film of Ni(111) on KMgF3(110) by ML-r2SCAN+rVV10 (remark: this method failed a lab check) -> reversible work per unit area to separate the interface into two free surfaces 0.62 J/m²
ScN (Fm-3m), O on N's site by ML-HSE06 hybrid DFT (remark: further charges may be stable) -> (0/+1) defect level above the top of the valence band 0.90 eV
Ta2Se/1L-MoSSe (S side down) junction by ML-r2SCAN+rVV10 -> work per unit area to rigidly separate the interface 0.37 J/m²
Y6Rh2O (120) (P21/c, no. 14) by ML-r2SCAN meta-GGA -> WF 3.12 eV
Pm-3m CoGa(110)/Fm-3m ZrC(100) by ML-r2SCAN+rVV10 (remark: this method failed a lab check) -> work per unit area to separate the interface into two free surfaces 2.39 J/m²
Sn(101)/1L-phosphorene junction by ML-r2SCAN+rVV10 with HSE06 band edges (remark: this method failed a lab check) -> n-type barrier height 0.46 eV
Nb (Im-3m), dilute Te solute by ML-r2SCAN meta-GGA -> E_sol relative to the pure solute element -0.65 eV
Ba6Mg2O (Fm-3m, no. 225) by ML-r2SCAN meta-GGA -> estimated energy band gap 0.00 eV
F-43m GaN(110)/P63/mmc V2AlC(0001) by ML-r2SCAN+rVV10 (remark: this method failed a lab check) -> work per unit area to separate the interface into two free surfaces 4.02 J/m²
CaMnHf2Se6 (P2/m, no. 10), interstitial manganese (Mn_i) diffusion, ion charge: 2, path: the easiest by ML-r2SCAN on a learned potential's paths -> migration energy barrier 1.21 eV
Ag3Rh13S7 (R3m, no. 160) by ML-r2SCAN meta-GGA -> shear modulus 55 GPa
PdGa/CdSe(10-10) Schottky contact by ML-r2SCAN meta-GGA -> interfacial energy 0.91 J/m²
BaCa7Al4Nb4O24 (P-43m, no. 215) by ML-PBE0 (remark: without LO-TO splitting) -> highest phonon wavenumber at q = 0 (without LO–TO splitting) 872 cm-1
IrBiF7 (Pnc2, no. 30) by ML-r2SCAN meta-GGA -> CBM effective mass 19.8 m_0
amorphous Al-Ti-Si-Bi-O (cation ratio Al:Ti:Si:Bi = 47:34:10:9) by ML-r2SCAN+rVV10 (remark: a learned potential made the glass) -> mass density 3.97 g/cm^3
V3WCr4 (P4/mmm, no. 123) by ML-r2SCAN meta-GGA -> estimated energy band gap 0.00 eV
P63/mmc AuSn(10-10)/F-43m ZnS(100) interface by ML-r2SCAN+rVV10 with HSE06 band edges (remark: this method failed a lab check) -> n-type barrier height 1.67 eV
SrSi/ZnSe(110) Schottky contact by ML-r2SCAN meta-GGA -> interfacial energy -1.59 J/m²
PtCaMg (I4mm, no. 107) by ML-r2SCAN meta-GGA -> bulk modulus 60 GPa
Fe2GeS3 (Cc, no. 9) by ML-r2SCAN meta-GGA -> estimated energy band gap 0.43 eV
InGaS3 (Cmc21, no. 36), Fe_Ga by ML-r2SCAN+rVV10 with HSE06 band edges (remark: further charges may be stable) -> (-1/0) defect level above the top of the valence band 1.80 eV
Ni3Te2S4 (Cmcm, no. 63), neutral V_S, S-rich by ML-HSE06+D3 -> E_form 1.54 eV
Pnma MoGe2(001)/P-3m1 Tm2O2S(0001) by ML-r2SCAN+rVV10 (remark: this method failed a lab check) -> work per unit area to separate the interface into two free surfaces 1.31 J/m²
Mn3Cu3Ga2 (R3m, no. 160) by ML-r2SCAN meta-GGA -> plasma energy 4.43 eV
P6/mmm YCu5(10-10)/P63mc BeO(0001)A interface by ML-r2SCAN+rVV10 with HSE06 band edges (remark: this method failed a lab check) -> n-type barrier height 4.51 eV
YRh3B (211) (Pm-3m, no. 221) by ML-r2SCAN meta-GGA -> surface formation energy 2.35 J/m²
Ag2CdTiTe3S (Cm, no. 8) by ML-r2SCAN meta-GGA -> r2SCAN-BTE orientationally averaged lattice thermal conductivity at 300 K in the isotopically pure limit 0.75 W/m·K
Na2SnSCl2 (Imm2, no. 44) by ML-r2SCAN+rVV10 -> hole effective mass 0.297 m_0
Li7Mn9Rh7O32 (R3m, no. 160) by ML-HSE06 hybrid DFT -> estimated energy band gap 2.04 eV
BaPd4As2 (P42/mnm, no. 136) by ML-r2SCAN meta-GGA -> bulk modulus 110 GPa
Pt2Sn3 on CdSe(10-10) by ML-r2SCAN with HSE06 band edges (remark: this method failed a lab check) -> n-type barrier height 0.04 eV
La2HgS (011) (Pmmn, no. 59) by ML-r2SCAN+rVV10 -> WF 2.88 eV